Approximate values: calculated results with some random noise added.

For the lowest energy found relative to the nearest pair (charge +1, 4.61 Å apart) for nitrogen at the oxygen position neighboring an oxygen monovacancy in m-hafnium dioxide, the approximate r2SCAN value is 0.5 eV.
In the approximate r2SCAN description of Cl on O's site next to Si on Zn's site in wurtzite ZnO (P63mc), the lowest energy found relative to the nearest pair (charge +3, 3.79 Å apart) is -0.68 eV.
The lowest energy found relative to the nearest pair (charge -1, 3.89 Å apart) obtained with approximate r2SCAN for aluminum at the silicon position neighboring carbon at the silicon position in beta-trisilicon tetranitride is 0.35 eV.
At the approximate r2SCAN level, the lowest energy found relative to the nearest pair (charge 0, 4.36 Å apart) for boron at the carbon position neighboring nitrogen at the carbon position in 4H-carborundum (P63mc, hexagonal) is about 0.1 eV.
Approximate r2SCAN puts the lowest energy found relative to the nearest pair (charge -2, 5.92 Å apart) for silicon at the indium position neighboring an indium monovacancy in CuAu-I ordered InGaAs2 (P-4m2, tetragonal, an ordered alloy) at about 0.0 eV.
The approximate r2SCAN prediction for the lowest energy found relative to the nearest pair (charge +2, 4.97 Å apart) of F on O's site next to Zr on Y's site in cubic Y2O3 (Ia-3) is -0.24 eV.
Our approximate r2SCAN estimate of the lowest energy found relative to the nearest pair (charge 0, 5.55 Å apart) for boron at the germanium position neighboring phosphorus at the germanium position in zinc blende SiGe (F-43m, cubic, an ordered alloy) is 0.1 eV.
Method: approximate r2SCAN; property: lowest energy found relative to the nearest pair (charge 0, 4.3 Å apart); structure: nitrogen at the oxygen position neighboring zirconium at the indium position in bixbyite indium sesquioxide (Ia-3, cubic); value: about 0.29 eV.
Approximate r2SCAN predicts the lowest energy found relative to the nearest pair (charge 0, 4.31 Å apart) for aluminum at the zirconium position neighboring fluorine at the oxygen position in monoclinic zirconium oxide (P21/c, monoclinic) to be about 0.32 eV.
Within approximate r2SCAN, the lowest energy found relative to the nearest pair (charge -1, 3.62 Å apart) for Ge on Si's site next to N on O's site in α-quartz SiO2 (P3221) comes to about 0.53 eV.
System: aluminum at the silicon position neighboring an oxygen monovacancy in sinoite (disilicon dinitride oxide); functional: approximate r2SCAN; lowest energy found relative to the nearest pair (charge +1, 3.34 Å apart): 0.53 eV.
